These calculated values have been blurred a little, so none is exact.

We consider O-vacancy-assisted migration of O-site N in zircon-type HfSiO$_{4}$ (q=+1) (remark: In r2SCAN a form with the empty site further from the guest, or the host further rearranged, lies up to 0.4 eV below the lowest compact form), for which the approximate r2SCAN top of the highest hop in which the guest moves is about 2.4 eV.
The approximate r2SCAN result for the transition level above valence band (-1/-2) of the complex formed by a substitutional Hf impurity at the Al site and a vacancy on the N sublattice in w-AlN is 4.31 eV.
For the interface between TaMoN and InGaP$_{2}$(001) (remark: this method failed its lab check), we find the approximate r2SCAN with HSE06 band edges electron barrier to be 0.92 eV.
For reference, the approximate r2SCAN unrelaxed work of separation for the amorphous HfO$_{2}$/crystalline Au interface (remark: a learned potential made the glass) is about 0.19 J/m².
The binding energy (positive if they attract) (Fermi level at the valence band's top) for the complex formed by O at an interstitial site and O at an interstitial site in alpha-Ge, according to approximate HSE06, is about 0.36 eV.
For the binding energy (positive if they attract) (between neutral defects) of C on Si's site next to C on Si's site in 4H-SiC (P63mc), approximate HSE06 yields about 0.3 eV.
The segregation energy (from the interior of Si) obtained with approximate HSE06 for S in place of Ge or Si at the interface of Si0.5Ge0.5 on Si(001) (1.69×10¹⁴ per cm²) (remark: the alloy is an ordered stand-in) is -0.08 eV.
The table lists the approximate HSE06 transition level below conduction band (+3/+1) for the complex formed by a vacancy on the O sublattice and H at an interstitial site in bixbyite Y$_{2}$O$_{3}$ (remark: the atom fills the vacancy) as 2.8 eV.
Turning to the complex formed by a substitutional O impurity at the N site and a substitutional Si impurity at the B site in h-BN (remark: O_N–Si_B(-2) may not be converged), the approximate PBE0 binding energy (positive if they attract) (O_N(-1) + Si_B(-1) → O_N–Si_B(-2)) amounts to about 1.93 eV.
Estimated segregation energy (from the interior of Si0.75Ge0.25) for substitutional Se on Ge or Si sites at the Si/Si$_{0.75}$Ge$_{0.25}$(001) heterointerface (1.66×10¹⁴ cm⁻²) (remark: the alloy is an ordered stand-in) (approximate r2SCAN): -0.07 eV.
The transition level above valence band (+2/+1) obtained with approximate HSE06 for N on O's site next to Si on Al's site in α-Al2O3 (R-3c) is about 0.7 eV.
